1. CaCd2P2 (10-11) on top of monoclinic BiVO4 (11-1): ML-r2SCAN+rVV10 (remark: this method failed a lab check) work of separation 0.71 J/m^2
2. RbTbSe2 (0001) on top of InGaO3 (0001): ML-r2SCAN+rVV10 (remark: this method failed a lab check) work of separation 0.39 J/m^2
3. Os (10-10) on top of SrHfO3 (010), lattice match 3: ML-r2SCAN+rVV10 (remark: this method failed a lab check) work of separation 2.02 J/m^2
4. WN (10-10) on top of NiSi2 (111): ML-r2SCAN+rVV10 (remark: this method failed a lab check) work of separation 1.38 J/m^2
5. Fm-3m MnSe(100) on Pmn21 Ag3AsS4(010): ML-r2SCAN+rVV10 (remark: this method failed a lab check) work of separation 0.61 J/m^2
6. NiB (110) on top of Bi2GeTe4 (0001): ML-r2SCAN+rVV10 (remark: this method failed a lab check) work of separation 1.10 J/m^2
7. Pnma MoO3(100) on Fdd2 Sr3P4(010): ML-r2SCAN+rVV10 (remark: this method failed a lab check) work of separation 1.23 J/m^2
8. P63/mmc Hf2S(0001) on Fm-3m ZrN(100): ML-r2SCAN+rVV10 (remark: this method failed a lab check) work of separation 2.92 J/m^2
9. NiSb2 (010) on top of TaC (100): ML-r2SCAN+rVV10 (remark: this method failed a lab check) work of separation 1.08 J/m^2
10. Co2B (110) on top of CaTe (100): ML-r2SCAN+rVV10 (remark: this method failed a lab check) work of separation 1.60 J/m^2
11. CuInTe2 (110) on top of HfB12 (111), lattice match 4: ML-r2SCAN+rVV10 (remark: this method failed a lab check) work of separation 1.59 J/m^2
12. P63/mmc MnBi(10-10) on Cmc21 ZrGeTe4(010): ML-r2SCAN+rVV10 (remark: this method failed a lab check) work of separation 0.39 J/m^2
13. Cu (111) on top of NdN (100): ML-r2SCAN+rVV10 (remark: this method failed a lab check) work of separation 1.61 J/m^2
14. ZrTe2 (0001) on top of RuO2 (110): ML-r2SCAN+rVV10 (remark: this method failed a lab check) work of separation 0.45 J/m^2
15. P63/mmc Ru(10-11) on Pm-3n Nb3Te(110): ML-r2SCAN+rVV10 (remark: this method failed a lab check) work of separation 5.44 J/m^2
16. Bi (01-12) on top of ZrIr3 (111): ML-r2SCAN+rVV10 (remark: this method failed a lab check) work of separation 2.22 J/m^2
17. LuIr2 (111) on top of Na2Se (111): ML-r2SCAN+rVV10 (remark: this method failed a lab check) work of separation 1.13 J/m^2
18. Ca3GeO (110) on top of CaF2 (111): ML-r2SCAN+rVV10 (remark: this method failed a lab check) work of separation 0.72 J/m^2
19. AuSn4 (010) on top of Li2CeN2 (0001): ML-r2SCAN+rVV10 (remark: this method failed a lab check) work of separation 0.83 J/m^2
20. GaSb (111)A on top of AgCd2GaS4 (100): ML-r2SCAN+rVV10 (remark: this method failed a lab check) work of separation 0.87 J/m^2
21. Pnma CsPbBr3(010) on Fm-3m Au(111): ML-r2SCAN+rVV10 (remark: this method failed a lab check) work of separation 0.73 J/m^2
22. RbTmO2 (10-14) on top of Ta (110): ML-r2SCAN+rVV10 (remark: this method failed a lab check) work of separation 1.51 J/m^2
23. I4/mmm In(001) on P42/mnm SnO2(100): ML-r2SCAN+rVV10 (remark: this method failed a lab check) work of separation 0.94 J/m^2
24. Pt (111) on top of BeSiN2 (010): ML-r2SCAN+rVV10 (remark: this method failed a lab check) work of separation 2.65 J/m^2